Machine-learning estimates, not calculations

Within estimated r²SCAN+rVV10, RuO$_2$(101) (P4$_2$/mnm) on a Ga(001) (Cmce) substrate is found to have an ideal work of separation of 1.72 J/m2.

Within estimated r²SCAN+rVV10, Pm-3m MgPd(100) on R-3 BaSnF6(10-10) (remark: this method failed a lab check: work of separation) is found to have an ideal work of separation of 1.57 J/m2.

Pd$_2$Si(10$\bar{1}$0) (P$\bar{6}$2m) on a CsAgO(100) (I4/m) substrate was studied in estimated r²SCAN+rVV10 (remark: this method failed a lab check: work of separation), where its ideal work of separation equals 0.78 J/m2.

Zr(0001) (P6$_3$/mmc) on a Li$_2$CN$_2$(101) (I4/mmm) substrate was studied in estimated r²SCAN+rVV10 (remark: this method failed a lab check: work of separation), where its ideal work of separation equals 0.86 J/m2.

Pm-3m NdB6(111) on Fddd TiGe2(001) was studied in estimated r²SCAN+rVV10, where its ideal work of separation equals 2 J/m2.

Within estimated r²SCAN+rVV10, InN(10$\bar{1}$0) (P6$_3$mc) on a CrI$_3$(0001) (R$\bar{3}$) substrate is found to have an ideal work of separation of 0.41 J/m2.

ScPt$_3$(111) (Pm$\bar{3}$m) on an Er(0001) (P6$_3$/mmc) substrate was studied in estimated r²SCAN+rVV10, where its ideal work of separation equals 4.18 J/m2.

Hf$_5$Ge$_3$(0001) (P6$_3$/mcm) on a Zr$_5$Al$_3$C(0001) (P6$_3$/mcm) substrate was studied in estimated r²SCAN+rVV10, where its ideal work of separation equals 4.61 J/m2.

Within estimated r²SCAN+rVV10, ThNi$_2$(0001) (P6/mmm) on a Fe$_3$Al$_2$Si$_4$(010) (Cmcm) substrate is found to have an ideal work of separation of 4.61 J/m2.

Within estimated r²SCAN+rVV10, Pnma Ni3B(011) on I4/mmm Sr3Ti2O7(001) (remark: this method failed a lab check: work of separation) is found to have an ideal work of separation of 1.75 J/m2.

Fm-3m Al(110) on P4/mbm Mo3B2(201) was studied in estimated r²SCAN+rVV10, where its ideal work of separation equals 3.12 J/m2.

Within estimated r²SCAN+rVV10, Ni(111) (Fm$\bar{3}$m) on a Ta$_5$Si$_3$(110) (I4/mcm) substrate is found to have an ideal work of separation of 4.47 J/m2.

Fm-3m Yb(111) on C2/c Cu6Sn5(100) was studied in estimated r²SCAN+rVV10, where its ideal work of separation equals 2.12 J/m2.

Within estimated r²SCAN+rVV10, the V-terminated aluminium diboride-type VB$_2$(0001)/W(110) interface (remark: this method has passed no lab check, and failed one on pairs that react) is found to have an ideal work of separation of 6.4 J/m2.

ZrO$_2$(101) (P4$_2$/nmc) on a PtS(100) (P4$_2$/mmc) substrate was studied in estimated r²SCAN+rVV10, where its ideal work of separation equals 1.01 J/m2.

Within estimated r²SCAN+rVV10, I4/mmm Ba2HfS4(001) on F-43m BAs(100) is found to have an ideal work of separation of 0.91 J/m2.